# Output of a DFT surrogate for possibly hypothetical materials (not simulated directly)

With ML-r²SCAN+rVV10, we obtain for Zn₁₄.₆Ge₁₀.₃W₈.₉Ga₁.₈O₆₄.₅ glass (remark: a learned potential made the glass) a dens. of 5.4 g/cm3.

Calculations on a neutral S monovacancy in monoclinic Sb₂BS₂ (C2/m, #12) (S-rich limit) with ML-r²SCAN+rVV10 yield a formation enthalpy of 2.8 eV.

Calculations on monoclinic Na₂BaPd₂O₆ (C2/m, #12) with ML-r²SCAN yield a CBM effective mass of 2.0 m_e.

Calculations on tetragonal Ho₂MgGe₂ (P4/mbm, #127) with ML-r²SCAN yield an intrinsic resistivity at 300 K of 34 μΩ·cm.

Calculations on the (01-15) surface of Lu5Ta4C5N4 (R-3m) with ML-r²SCAN yield a γ_surf of 1.7 J m-2.

Calculations on Mg on Ba's site in BaMg2N2 (P-3m1) (in the growth that favours it most) with ML-r²SCAN with HSE06 band edges (remark: further charges may be stable) yield a formation energy (E_F = E_g/2) of 1.2 eV.

Calculations on monoclinic Y₆Bi₂SbTe₃ (C2/m, #12) with ML-r²SCAN+rVV10 yield a predicted energy band gap of 0.0 eV.

Calculations on La5SbIrPdPt6 (P63mc) with ML-r²SCAN yield a predicted energy band gap of 0.0 eV.